Estimates for ideal, clean interfaces

surrogate r2SCAN+rVV10 gives the Bi₂GeO₅(110)/Bi₂TeO₅(100) interface a work of separation of 0.39 J/m².
surrogate r2SCAN+rVV10 predicts that Ce(111) on Ti-ended Ti3AlC2(0001) (312 MAX structure) (remark: this method has passed no lab check, and failed one on pairs that react) has a work of separation of 2.9 J/m².
surrogate r2SCAN+rVV10 gives the InVO₄(010)/SrY₂O₄(100) interface a work of separation of 0.8 J/m².
surrogate r2SCAN+rVV10 gives the VNi₃(101)/Pd₂Si(101̄0) interface a work of separation of 4.46 J/m².
surrogate r2SCAN+rVV10 gives the HfGe₂(010)/Sr(101̄0) interface a work of separation of 2.15 J/m².
surrogate r2SCAN+rVV10 predicts that the Co₂MnGa(100)/CaZrO₃(010) interface (remark: this method failed a lab check: work of separation) has a work of separation of 2.05 J/m².
surrogate r2SCAN+rVV10 predicts that Si-terminated V₃Si(111) (A15 structure) with a Ti(0001) overlayer (remark: this method has passed no lab check, and failed one on pairs that react) has a work of separation of 4.35 J/m².
surrogate r2SCAN+rVV10 predicts that the Ra(100)/TaON(100) interface (remark: this method failed a lab check: work of separation) has a work of separation of 1.48 J/m².
surrogate r2SCAN+rVV10 predicts that the IrO₂(100)/Pd₂Si(101̄0) interface has a work of separation of 2.84 J/m².
surrogate r2SCAN+rVV10 gives the TaGe₂(101̄1)/tetragonal MoO₂(001) interface a work of separation of 1.81 J/m².
surrogate r2SCAN+rVV10 predicts that the AgScSe₂(101̄0)/LiI(110) interface has a work of separation of 0.41 J/m².
surrogate r2SCAN+rVV10 predicts that the ScSb(100)/HfTe₂(0001) interface has a work of separation of 0.33 J/m².